Estimated by a model fitted to DFT

formula & symmetry & case & method & remark & result \\
\hline
alpha-Al$_{2}$O$_{3}$ & - & interstitial copper paired with germanium incorporated on the aluminum sublattice & ML-estimated HSE06 & shallow levels aren't counted & (3+/4+) CTL below the CBM 7.86 eV \\
4H-SiC & P63mc & Sn on Si's site next to Ti on Si's site & ML-estimated HSE06 & - & E$_{b}$ ((Sn$_{Si}$–Ti$_{Si}$)$^{0}$ from Sn$_{Si}^{0}$ + Ti$_{Si}^{0}$, energy released on pairing) -0.01 eV \\
alpha-quartz SiO$_{2}$ & No. 154 & silicon-site vacancy paired with boron incorporated on the silicon sublattice & estimated HSE06 & shallow levels aren't counted & (5-/4-) CTL below the CBM 1.5 eV \\
monoclinic HfO2 & P21/c & vacancy of Hf next to a vacancy of Hf & surrogate HSE06 & - & E$_{b}$ (neutral defects, energy released on pairing) 1.13 eV \\
Si & - & interstitial beryllium paired with substitutional tellurium & ML-predicted HSE06 & shallow levels aren't counted & (1+/2+) CTL above the VBM 0.81 eV \\
cubic C & No. 227 & interstitial hydrogen paired with interstitial iron & ML-HSE06 & - & E$_{b}$ (neutral defects, energy released on pairing) 2.69 eV \\